Machine-learning estimates for possibly hypothetical materials (not calculations).

ML-r2SCAN run on CuFeSc2O5 (space group P-6m2, #187) finished: conduction-band effective mass = 9.4 m0
ML-HSE06 run on LaCaPO (space group P4/nmm, #129), lanthanum-on-calcium antisite (La_{Ca}) (remark: further charges may be stable) finished: ε(+1/0) − Ev = 1.42 eV
ML-r2SCAN run on Be4CdPo4Te (space group I-4, #82) (remark: without LO-TO splitting) finished: highest-frequency Γ mode without LO–TO splitting = 472 cm-1
ML-r²SCAN+rVV10 run on K2NaIrBr6(10-14) (space group R-3, #148) finished: ionization potential (IP) = 5.78 eV